Approximate values from a learned model for known or invented materials (not simulated directly).

Within ML-r²SCAN with HSE06 band edges, interstitial Zn in ZnMnSe2 (P3m1) (remark: further charges may be stable) is found to have an E(1+/0) - E$_{VBM}$ of 1.77 eV.
A H interstitial defect in tetragonal AgHg$_2$AlS$_4$ (I-42m) was studied in ML-r²SCAN with HSE06 band edges (remark: further charges may be stable), where its E(1+/0) - E$_{VBM}$ equals 1.55 eV.
Within ML-HSE06, Ca on Na's site in NaLaGa4S8 (Fddd) (remark: further charges may be stable) is found to have an E(1+/0) - E$_{VBM}$ of 3.15 eV.
Within ML-HSE06, Se on the Sb site in monoclinic RbSb$_2$ (C2/m) (remark: further charges may be stable) is found to have an E(1+/0) - E$_{VBM}$ of 0.27 eV.
Mg on Cu's site in Cu2CdGeSe2S2 (Fmm2) was studied in ML-HSE06 (remark: further charges may be stable), where its E(1+/0) - E$_{VBM}$ equals 1.22 eV.
Within ML-HSE06, F vacancy in BiSF (P4/nmm) (remark: further charges may be stable) is found to have an E(1+/0) - E$_{VBM}$ of 2.03 eV.
Within ML-DD-RSH-CAM, W on Ta's site in LiTaN2 (I-42d) (remark: further charges may be stable) is found to have an E(1+/0) - E$_{VBM}$ of 3.24 eV.
Within ML-r²SCAN with HSE06 band edges, interstitial O in Mg8O7(O2) (R-3m) (remark: further charges may be stable) is found to have an E(1+/0) - E$_{VBM}$ of 0.96 eV.
V on Cd's site in Cd3Se2S (Cc) was studied in ML-r²SCAN+rVV10 with HSE06 band edges (remark: further charges may be stable), where its E(1+/0) - E$_{VBM}$ equals 1.47 eV.
A Cr vacancy in orthorhombic La$_2$CrO$_6$ (Pmn2$_1$) was studied in ML-r²SCAN with HSE06 band edges (remark: further charges may be stable), where its E(1+/0) - E$_{VBM}$ equals 1.91 eV.
Within ML-HSE06, Be vacancy in Be2Nb2O7 (Cmc21) (remark: further charges may be stable) is found to have an E(1+/0) - E$_{VBM}$ of 1.52 eV.
Within ML-HSE06, interstitial H in ZnGeO3 (R-3) (remark: further charges may be stable) is found to have an E(1+/0) - E$_{VBM}$ of 4.39 eV.
A native Ca interstitial in hexagonal Ca$_2$(NO$_3$)(OH)$_3$ (P-62m) was studied in ML-HSE06 (remark: further charges may be stable), where its E(1+/0) - E$_{VBM}$ equals 3.32 eV.
Within ML-DD-RSH-CAM, La on the Pb site in tetragonal PbO (lead monoxide) (P4/nmm) (remark: further charges may be stable) is found to have an E(1+/0) - E$_{VBM}$ of 2.36 eV.
Within ML-r²SCAN+rVV10 with HSE06 band edges, Gd on the Ag site in orthorhombic TlAgTe (Pnma) (remark: further charges may be stable; 4f levels left out) is found to have an E(1+/0) - E$_{VBM}$ of 1.04 eV.
Within ML-HSE06, a S vacancy in monoclinic KSb(SO$_4$)$_2$ (P2$_1$/c) (remark: further charges may be stable) is found to have an E(1+/0) - E$_{VBM}$ of 1.78 eV.
Within ML-r²SCAN with HSE06 band edges, La on the Sr site in rhombohedral SrNiF$_6$ (R-3m) (remark: further charges may be stable) is found to have an E(1+/0) - E$_{VBM}$ of 2.39 eV.
Within ML-r²SCAN with HSE06 band edges, Nb on the Zr site in monoclinic ZrO$_2$ (zirconium oxide) (P2$_1$/c) (remark: further charges may be stable) is found to have an E(1+/0) - E$_{VBM}$ of 3.73 eV.
A substitutional Fe impurity at the Cd site in Cd4TeSeS2 (I-42m) was studied in ML-HSE06 (remark: further charges may be stable), where its E(1+/0) - E$_{VBM}$ equals 0.37 eV.
Se on the F site in cubic KMgF$_3$ (potassium magnesium trifluoride) (Pm-3m) was studied in ML-DD-RSH-CAM (remark: further charges may be stable), where its E(1+/0) - E$_{VBM}$ equals 5.34 eV.
N on O's site in Bi2Si2O7 (C2/m) was studied in ML-r²SCAN with HSE06 band edges (remark: further charges may be stable), where its E(1+/0) - E$_{VBM}$ equals 0.06 eV.
Within ML-r²SCAN+rVV10 with HSE06 band edges, Si on the Ga site in tetragonal Ga$_3$AlSb$_4$ (I-42m) (remark: further charges may be stable) is found to have an E(1+/0) - E$_{VBM}$ of 1.09 eV.
Interstitial H in AgAuO2 (P21/c) was studied in ML-HSE06 (remark: further charges may be stable), where its E(1+/0) - E$_{VBM}$ equals 1.73 eV.
Within ML-DD-RSH-CAM, Si on the P site in hexagonal GaP (gallium(III) phosphide) (P6$_3$mc) (remark: further charges may be stable) is found to have an E(1+/0) - E$_{VBM}$ of 0.02 eV.
A Ge-on-Zn antisite in orthorhombic ZnGeAsP (I2$_1$2$_1$2$_1$) was studied in ML-HSE06 (remark: further charges may be stable), where its E(1+/0) - E$_{VBM}$ equals 1.20 eV.
Within ML-HSE06, a F vacancy in cotunnite strontium difluoride (remark: further charges may be stable) is found to have an E(1+/0) - E$_{VBM}$ of 7.40 eV.
Within ML-r²SCAN with HSE06 band edges, Br on the O site in scheelite-type praseodymium vanadate (remark: further charges may be stable; 4f levels left out) is found to have an E(1+/0) - E$_{VBM}$ of 2.92 eV.
Within ML-r²SCAN with HSE06 band edges, a H interstitial defect in tetragonal Sr$_2$MgMoO$_6$ (strontium magnesium molybdenum oxide) (I4/m) (remark: further charges may be stable) is found to have an E(1+/0) - E$_{VBM}$ of 3.06 eV.
Sb on the Ga site in triclinic Lu$_5$GaS$_9$ (P-1) was studied in ML-HSE06 (remark: further charges may be stable), where its E(1+/0) - E$_{VBM}$ equals 1.27 eV.
A native O interstitial in orthorhombic CaSn$_2$O$_5$ (Cmcm) was studied in ML-r²SCAN with HSE06 band edges (remark: further charges may be stable), where its E(1+/0) - E$_{VBM}$ equals 1.11 eV.
Tm on the O site in monoclinic Pa(OH)$_5$·H$_2$O (Cm) was studied in ML-r²SCAN with HSE06 band edges (remark: further charges may be stable; 4f levels left out), where its E(1+/0) - E$_{VBM}$ equals 3.91 eV.
Nb on the Ti site in rhombohedral MgTiO$_3$ (magnesium metatitanate) (R-3) was studied in ML-HSE06 (remark: further charges may be stable), where its E(1+/0) - E$_{VBM}$ equals 4.42 eV.